V2Be3P (R-3m) by ML-r2SCAN meta-GGA -> E_form -0.48 eV per atom
cubic CuBaCaIrO6 (F-43m, No. 216) by ML-r2SCAN meta-GGA -> E_form -1.77 eV per atom
monoclinic Hf4CoCuAs2 (Pm, No. 6) by ML-r2SCAN meta-GGA -> E_form -0.70 eV per atom
monoclinic RbMgBr3 (C2/m, No. 12) by ML-r2SCAN+rVV10 -> E_form -1.84 eV per atom